# Neural-network predictions for materials that may not exist

* largely disordered PtTi gate on amorphous SiO<sub>2</sub>: ML-r²SCAN (remark: a learned potential made the glass) unrelaxed W<sub>sep</sub> 2.62 J m-2
* orthorhombic TaInN<sub>2</sub> (space group Pna2<sub>1</sub>): ML-HSE high-frequency dielectric constant ε<sub>∞</sub> 7.72